Output of a DFT surrogate for materials that may not exist:

When Hf2Pt4AgAl3 (P-4m2, tetragonal) is calculated with ML-r2SCAN meta-GGA, the plasma frequency is 3.85 eV.
When BaAlCuGe (P-1, triclinic) is calculated with ML-r2SCAN meta-GGA, the energy of formation is -0.39 eV/atom.
When bilayer TaRuTe4 is calculated with ML-r2SCAN+rVV10 (remark: this method failed a lab check), the work of separation is 0.365 J/m².
When Rb7AuC4O12 (P1, triclinic) is calculated with ML-r2SCAN meta-GGA, the energy of formation is -1.68 eV/atom.
We ran ML-r2SCAN+rVV10 on MnSn2Te4 (C2/m, monoclinic) and found that its shear modulus is 13.8 GPa.
We ran ML-r2SCAN+rVV10 with HSE06 band edges on a TiAl(101) coating on wurtzite-structured AlN(11−20) and found that its electron barrier is 2.57 eV.
When ScRh3 on ZnS(110) is calculated with ML-r2SCAN meta-GGA, the interface energy is -0.06 J/m².
We ran ML-vdW-DF-cx on Ir8Cu7Ru3 (Cmmm, orthorhombic) and found that its energy of formation is 0.05 eV/atom.
We ran ML-r2SCAN with HSE06 band edges on SrVO3 on Si(110), with interfacial Cl (remark: this method failed a lab check) and found that its electron barrier is 0.49 eV.
When HfO2 covered by Cd3W is calculated with ML-r2SCAN meta-GGA (remark: a learned potential made the glass), the unrelaxed work of separation is 0.75 J/m².
When FePt5As(0 0 1) (P4/mmm, tetragonal) is calculated with an ML model of the study of adsorption in HSE06+D4 (starting from r2SCAN's structures), the adsorption energy of H by HSE06+D4 is -0.69 eV.
When a substitutional F impurity at the S site in CuScS2 (P3m1, trigonal) is calculated with ML-HSE06 hybrid DFT (remark: further charges may be stable), the transition level above valence band (+1/0) is 1.87 eV.
We ran ML-HSE06 hybrid DFT on La5N2Br9 (P-1, triclinic) and found that its predicted band gap is 3.97 eV.
When Tm0.8Ta0.2O1.7 on a GaN substrate is calculated with ML-r2SCAN with hybrid band edges (remark: a learned potential made the glass; this method failed a lab check; 4f levels left out), the electron barrier is 1.63 eV.
We ran ML-r2SCAN meta-GGA on MoTc2B(0 2 1) (Cmcm, orthorhombic) and found that its work function is 4.67 eV.
When SrMg30CoO32 (P4/mmm, tetragonal) is calculated with ML-r2SCAN+U, the hole mass is 16.9 m_e.